Estimated by a model fitted to DFT

Compound & Functional & Remark & Work of separation [J/m2] \\
\hline
cubic HfB12(110)/trigonal TiS2(0001) stack & ML-estimated r²SCAN+rVV10 & this method failed a lab check: work of separation & 1.75 \\
cubic HfRu(111)/rhombohedral PdCoO2(0001) stack & ML-estimated r²SCAN+rVV10 & - & 4.89 \\
tetragonal MoO2(001)/hexagonal NbSe2(0001) stack & ML-estimated r²SCAN+rVV10 & - & 1.08 \\
Cmcm HfTe5(010) on Pm-3m CoAl(110) & ML-estimated r²SCAN+rVV10 & - & 1.14 \\
cubic Fe(110)/cubic TbHg(111) stack & ML-estimated r²SCAN+rVV10 & - & 3.04 \\
orthorhombic NiSi(011)/monoclinic MgV2O6(001) stack & ML-estimated r²SCAN+rVV10 & this method failed a lab check: work of separation & 1.09 \\
orthorhombic NiSi(001)/orthorhombic TiSi(210) stack & ML-estimated r²SCAN+rVV10 & - & 3.24 \\
P-3m1 SiTe2(0001) on P63/mmc BaAgP(10-10) & ML-estimated r²SCAN+rVV10 & this method failed a lab check: work of separation & 0.57 \\